Estimated by a model fitted to DFT

Compound, Method, W_sep [J m⁻²]
body-centered cubic W(100) with an orthorhombic Pd3S(111) overlayer, ML-r2SCAN+rVV10, 5.06